The following values are all machine-learning estimates of the named functional's results, rather than calculations or measurements. Some random noise has been added.

ML-predicted hybrid DFT (HSE06) puts the total binding energy (energy released on assembling the neutral cluster from isolated neutral defects) for a cluster of three Sb and one Se substituted next to a vacancy in diamond cubic silicon (Fd-3m) at 7.1 eV.
Turning to Sn (100) deposited over a sheet density of 1.1e15 sulfur atoms per cm² on SrO (110) (rock salt structure) (remark: this method failed a lab check: a work of adhesion's change between two substrates), the ML-predicted r²SCAN+rVV10 interfacial work of separation (both surfaces relaxed, impurity retained by the one that binds it more strongly) amounts to 0.9 J/m2.
We report the ML-predicted DFT (r2SCAN) relaxed separation work (lower of the values for leaving the impurity on the film or on the substrate) for Cu (111) on Ru-terminated RuSi (111) (caesium chloride structure) with titanium at a dose of 2.0e14 cm^-2 trapped beneath the film (remark: not checked against measurements) as 2.51 J/m2.
For the incremental interstitial binding energy of a complex of one vacancy and four Be on adjoining lattice sites in α-Ge with interstitial sodium attached (remark: all defects neutral), ML-predicted hybrid DFT (HSE06) yields 2.71 eV.
In ML-predicted hybrid DFT (HSE06), the complex binding energy (positive means attraction) for neutral pair from neutral constituents associated with interstitial N paired with an As substitutional on Si in zinc-blende Si0.5Ge0.5 (F-43m, No. 216, atomically ordered alloy) is 1.38 eV.
According to ML-predicted DFT (r2SCAN), the interface segregation energy (referenced to the dopant inside the semiconductor, negative if the best interface site attracts it) for interstitial palladium at the TiCu₂Al (relaxed from COD 1541231)/Si (110) interface (remark: an idealized interface) equals -1.63 eV.
In ML-predicted hybrid DFT (HSE06), the association energy (neutral pair from neutral constituents, positive if bound) associated with interstitial Mo next to interstitial Ta in diamond-cubic Ge (Fd-3m) is about 1.14 eV.
This section concerns the complex formed by an interstitial cobalt atom and antimony at the tellurium position (Co<sub>i</sub>–Sb<sub>Te</sub>) in cubic zinc telluride, whose pairing energy (neutral pair from neutral constituents, isolated defects minus complex) in ML-predicted hybrid DFT (HSE06) is 2.24 eV.
